{"compound": "β-AlIn0.25Ga0.75O3/β-Sc0.5Lu0.25Ga1.25O3 heterojunction (substrate: β-Al1.25In0.5Ga0.25O3(−201))", "method": "an ML model of a dielectric-dependent hybrid with spin–orbit coupling", "remark": "this method failed a lab check", "ΔE_v (β-AlIn0.25Ga0.75O3 relative to β-Sc0.5Lu0.25Ga1.25O3) [eV]": -0.2}
{"compound": "Lu2Zn2O5", "space_group": "C2/m", "system": "at 300 K", "method": "ML-DFT (r2SCAN)", "lattice thermal conductivity κ_l in the absence of isotopic disorder [W/(m·K)]": 6}
{"compound": "Co2Ni2Pt5", "space_group": "C2/m", "method": "ML-DFT (r2SCAN)", "electrical resistivity at 300 K [μΩ cm]": 9}
{"compound": "Pt2SnBi", "space_group": "R-3m", "method": "ML-DFT (r2SCAN)", "electrical resistivity at 300 K [μΩ cm]": 13}
{"compound": "GaGeRuO6", "space_group": "P42nm", "system": "Ge migration by the vacancy mechanism, charge: 2, path: the easiest", "method": "ML-HSE06 on a learned potential's paths", "migration energy ΔE_m [eV]": 2.2}
{"compound": "ScZnP", "space_group": "P63/mmc", "method": "ML-DFT (r2SCAN)", "elastic shear modulus [GPa]": 57}
{"compound": "Ta8Mn", "space_group": "I4/mmm", "method": "ML-optB86b-vdW", "formation energy from the elements [eV per atom]": 0.0}
{"compound": "CsIn48S8", "space_group": "P2/m", "method": "ML-r2SCAN+rVV10", "elastic shear modulus [GPa]": 14}